Surrogate-model predictions

ML-estimated r2SCAN+rVV10 run on Y3TaO7(100)/CdCN2(01-12) finished: work of separation = 0.9 J/m²
ML-estimated r2SCAN+rVV10 run on Ti2GaN(10-11)/YSb(100) finished: work of separation = 1.4 J/m²
ML-estimated r2SCAN+rVV10 run on Pnma ZrGe(001) on Fm-3m Rh2P(110) finished: work of separation = 2.87 J/m²
ML-estimated r2SCAN+rVV10 run on Fm-3m Rh(111) on R-3c Ga2O3(01-12) (remark: this method failed a lab check: work of separation) finished: work of separation = 1.86 J/m²
ML-estimated r2SCAN+rVV10 run on PtO2(010)/PbTe(110) finished: work of separation = 1.77 J/m²
ML-estimated r2SCAN+rVV10 run on PdGe(101)/Nb3B2(111) finished: work of separation = 3.47 J/m²
ML-estimated r2SCAN+rVV10 run on Sc5Si3(10-10)/Li3As(10-10) (remark: this method failed a lab check: work of separation) finished: work of separation = 1.4 J/m²
ML-estimated r2SCAN+rVV10 run on TmIn3(111)/MoP(10-11) finished: work of separation = 2.65 J/m²
ML-estimated r2SCAN+rVV10 run on Pbcn Rh2S3(010) on Fddd SrN6(011) finished: work of separation = 0.73 J/m²
ML-estimated r2SCAN+rVV10 run on Ag(001)/S-terminated Ti2SC(0001) (211 MAX type) interface (remark: this method has passed no lab check, and failed one on pairs that react) finished: work of separation = 1.63 J/m²
ML-estimated r2SCAN+rVV10 run on MgO(100)/ScF3(100) finished: work of separation = 0.39 J/m²
ML-estimated r2SCAN+rVV10 run on BaCu2Se2(101)/GaGeTe(0001) finished: work of separation = 0.3 J/m²
ML-estimated r2SCAN+rVV10 run on ScPd3(100)/AuZn(110) finished: work of separation = 3.01 J/m²
ML-estimated r2SCAN+rVV10 run on Pm-3m ScPt3(111) on Pm-3m BaMoO3(100) finished: work of separation = 2.29 J/m²
ML-estimated r2SCAN+rVV10 run on SrN6(011)/NbFeSb(110) finished: work of separation = 1.09 J/m²
ML-estimated r2SCAN+rVV10 run on ZrPtGe(001)/AlB2-type YSi2(11-20) finished: work of separation = 2.8 J/m²
ML-estimated r2SCAN+rVV10 run on cubic HfO2(110)/NaNO3(10-11) finished: work of separation = 0.87 J/m²
ML-estimated r2SCAN+rVV10 run on Ta5Ge3(110)/Pt(111) finished: work of separation = 5.22 J/m²
ML-estimated r2SCAN+rVV10 run on P4/nmm PaAs2(001) on Fm-3m Ag(110) finished: work of separation = 1.51 J/m²
ML-estimated r2SCAN+rVV10 run on I4/mmm TiH2(101) on Fm-3m ZrB12(100) finished: work of separation = 2.71 J/m²
ML-estimated r2SCAN+rVV10 run on Au(100)/Al5C3N(0001) (remark: this method failed a lab check: work of separation) finished: work of separation = 1.56 J/m²
ML-estimated r2SCAN+rVV10 run on Nb3Ge(100)/SrO(100) (remark: this method failed a lab check: work of separation) finished: work of separation = 1.64 J/m²
ML-estimated r2SCAN+rVV10 run on NdMg2(111)/Nb2GaC(0001) finished: work of separation = 3.05 J/m²
ML-estimated r2SCAN+rVV10 run on Cr(110)/Li2SiO3(100) (lithium metasilicate type) interface (remark: this method failed a lab check: a work of adhesion's change between two substrates) finished: work of separation = 0.73 J/m²